Estimates from a network trained on simulations for possibly hypothetical materials (not calculations)

- amorphous FeZrSiP (atomic ratio Fe:Zr:Si:P = 42:18:27:13): ML-r²SCAN (remark: a learned potential made the glass; the modulus is about 15% above a fully relaxed glass's) modulus of elasticity in tension 153 GPa
- amorphous Al<sub>15.6</sub>Zr<sub>8.4</sub>Ge<sub>7.6</sub>Pb<sub>6.5</sub>O<sub>61.9</sub>: ML-r2SCAN+rVV10 (remark: a learned potential made the glass) modulus of elasticity in tension 87 GPa
- ZrTaB glass (atomic ratio Zr:Ta:B = 38:30:32): ML-r²SCAN (remark: a learned potential made the glass; the modulus is about 15% above a fully relaxed glass's) modulus of elasticity in tension 148 GPa
- amorphous Si–Mg–B–O–N (20.4 at.% Si, 17 at.% Mg, 5.1 at.% B, 42 at.% O and 15.5 at.% N): ML-r2SCAN+rVV10 (remark: a learned potential made the glass) modulus of elasticity in tension 116 GPa